{"compound": "interface of Hg0.0625Zn0.375Cd0.5625S0.1875Se0.8125 with In0.625Al0.375As0.8125Sb0.1875 on GaSb(001)", "method": "ML-HSE06 + spin-orbit coupling", "remark": "this method failed a lab check", "conduction band step from Hg0.0625Zn0.375Cd0.5625S0.1875Se0.8125 to In0.625Al0.375As0.8125Sb0.1875 [eV]": 0.14}